formula & space group & case & functional & remark & result \\
\hline
LiB8N8 & P3m1 & - & ML-DFT-PBEsol & - & modulus of elasticity in shear 121 GPa \\
LaAsO4 & I-4 & Tm on La's site & ML-DD-RSH-CAM & further charges may be stable; 4f levels left out & transition level ε(0/1-) measured from the VBM 7.10 eV \\